Crystal, Theory, Remark, Gate threshold voltage shift [V]
"(B,Ca)O_x-inserted amorphous SiO2/HfO2 at a cation dose of 3.6×10¹⁴ cm⁻² (50% B, 50% Ca)", ML-r2SCAN, a learned potential made the glass; this method failed a lab check; the HfO2 is largely crystalline, -0.605
a-SiO2/a-HfO2 (oxide layer: 75% Nd + 25% P), ML-r2SCAN, a learned potential made the glass; this method failed a lab check; the HfO2 is largely crystalline, -0.491